Compound; Symmetry; Functional; Remark; Result
Ga0.5Al0.5As/In0.5625Al0.25Ga0.1875As0.1875P0.8125 heterostructure, pseudomorphic on GaAs(001); -; ML-HSE06+SOC; this method failed a lab check; valence-band edge of Al0.5Ga0.5As above that of In0.5625Al0.25Ga0.1875As0.1875P0.8125 0.2 eV
Ge0.96875Si0.03125/Ge0.53125Si0.46875 heterostructure, pseudomorphic on GaAs(110); -; ML-HSE06+SOC; this method failed a lab check; valence-band edge of Si0.03125Ge0.96875 above that of Si0.46875Ge0.53125 0.3 eV
NbP(001) [I41md]/K2S3(010) [Cmc21] interface; -; ML-r²SCAN+rVV10 with HSE06 band edges; this method failed a lab check; electron barrier height 0.7 eV
AgGaTeSe; Cc; ML-hybrid DFT (HSE06); -; predicted bandgap energy 1.3 eV